Properties predicted by machine learning.

Nb7Hf2S14 (P21); ML-r2SCAN meta-GGA; formation enthalpy: -1.4 eV atom⁻¹